Surrogate-model predictions

Ni on Ga's site next to Zn on Ga's site in β-Ga2O3 was studied in estimated HSE06, where its binding energy (positive if they attract) (Ni_Ga(+1) + Zn_Ga(-1) → Ni_Ga–Zn_Ga(0)) equals 0.54 eV.
Within estimated HSE06, zinc replacing a silicon atom beside sodium at a silicon site in α-quartz SiO2 is found to have a binding energy (positive if they attract) (Fermi level at mid-gap) of -0.64 eV.